Estimated by a model fitted to DFT

Crystal; Theory; Remark; Result
cubic ZrRu(110) on cubic cadmium sulfide (110); ML-estimated r²SCAN+rVV10; this method failed a lab check: work of separation; separation work 2.33 J m⁻²
P4/nmm PbBrF(001) on Fm-3m PbSe(110); ML-estimated r²SCAN+rVV10; -; separation work 0.33 J m⁻²
F-43m GaAs(110) on Fm-3m SrCl2(110); ML-estimated r²SCAN+rVV10; -; separation work 0.35 J m⁻²
P4/mmm FePt(101) on P2/c ZnWO4(110); ML-estimated r²SCAN+rVV10; this method failed a lab check: work of separation; separation work 1.17 J m⁻²
cubic ruthenium aluminide (100) on cubic SrHg(100); ML-estimated r²SCAN+rVV10; -; separation work 2.81 J m⁻²
tetragonal dicobalt boride (110) on cubic lanthanum monoselenide (100); ML-estimated r²SCAN+rVV10; -; separation work 2.45 J m⁻²
P-3m1 SnSe2(0001) on C2/m Sc2Si2O7(110); ML-estimated r²SCAN+rVV10; -; separation work 0.32 J m⁻²
tetragonal Zr3Ge(100) on hexagonal yttrium disilicide (10-10); ML-estimated r²SCAN+rVV10; -; separation work 3.51 J m⁻²
rhombohedral Zr3O(10-11) on tetragonal cobalt distannide (101); ML-estimated r²SCAN+rVV10; -; separation work 2.62 J m⁻²
rhombohedral molybdenum diboride (10-14) on hexagonal titanium(10-11); ML-estimated r²SCAN+rVV10; -; separation work 5.55 J m⁻²
cubic potassium bromide (110) on tetragonal InGaSb2(001) [zincblende (100)]; ML-estimated r²SCAN+rVV10; -; separation work 0.44 J m⁻²
cubic SnF3(110) on cubic cobalt(II) oxide (100); ML-estimated r²SCAN+rVV10; -; separation work 1.05 J m⁻²
hexagonal LaCu2(10-11) on hexagonal tungsten disulfide (0001); ML-estimated r²SCAN+rVV10; this method failed a lab check: work of separation; separation work 1.03 J m⁻²
Pm-3m TmAu(100) on P4/mmm Ca3BN3(110); ML-estimated r²SCAN+rVV10; this method failed a lab check: work of separation; separation work 1.65 J m⁻²
tungsten(100) [Im-3m] on tetragonal dinickel boride (101); ML-estimated r²SCAN+rVV10; -; separation work 5.72 J m⁻²
cubic MgAg(110) on orthorhombic dicobalt silicide (100); ML-estimated r²SCAN+rVV10; -; separation work 2.7 J m⁻²
P63/mmc Hf2S(0001) on I4/mmm MoSi2(101); ML-estimated r²SCAN+rVV10; -; separation work 4.46 J m⁻²
Pm-3m ZrRu(110) on P21/m Ir4Si5(10-1); ML-estimated r²SCAN+rVV10; -; separation work 3.81 J m⁻²
F-43m ZnS(100) on P4/nmm CaHBr(001); ML-estimated r²SCAN+rVV10; -; separation work 0.38 J m⁻²
hexagonal tungsten diselenide (0001) on orthorhombic tin tungstate (010); ML-estimated r²SCAN+rVV10; -; separation work 0.23 J m⁻²
cubic ZrRu(110) on orthorhombic scandium monogermanide (001); ML-estimated r²SCAN+rVV10; -; separation work 2.79 J m⁻²
R-3m PtTe(0001) on P6/mmm NbAu2(11-20); ML-estimated r²SCAN+rVV10; -; separation work 1.68 J m⁻²
tetragonal titanium aluminide (101) on rhombohedral barium hexafluorostannate (11-20); ML-estimated r²SCAN+rVV10; this method failed a lab check: work of separation; separation work 1.12 J m⁻²
Ti(0001) on BaO-ended BaSnO3(001) (cubic perovskite structure); ML-estimated r²SCAN+rVV10; this method failed a lab check: a work of adhesion's change between two substrates; ideal work of separation (W_sep) 1.58 J m⁻²
I4/m Zr5Te4(100) on Cmm2 V2MoO8(010); ML-estimated r²SCAN+rVV10; this method failed a lab check: work of separation; separation work 1.2 J m⁻²
cubic cobalt chromite (110) on trigonal germanium nitride (10-10); ML-estimated r²SCAN+rVV10; -; separation work 2.26 J m⁻²
orthorhombic BiGaO3(001) on tetragonal hafnium oxide (100); ML-estimated r²SCAN+rVV10; -; separation work 1.68 J m⁻²
cubic Ti3AlN(110) on orthorhombic RuGa2(001); ML-estimated r²SCAN+rVV10; this method failed a lab check: work of separation; separation work 3.82 J m⁻²
cubic YPt2(100) on cubic rubidium germanium iodide (100); ML-estimated r²SCAN+rVV10; this method failed a lab check: work of separation; separation work 1.68 J m⁻²
P63/mmc Sm(0001) on Pnma Ni2Ge(100); ML-estimated r²SCAN+rVV10; -; separation work 3.2 J m⁻²
Fm-3m TiN(100) on R-3m NaInS2(10-11); ML-estimated r²SCAN+rVV10; this method failed a lab check: work of separation; separation work 0.52 J m⁻²
orthorhombic gallium(100) on cubic zinc telluride (111)B; ML-estimated r²SCAN+rVV10; this method failed a lab check: work of separation; separation work 0.7 J m⁻²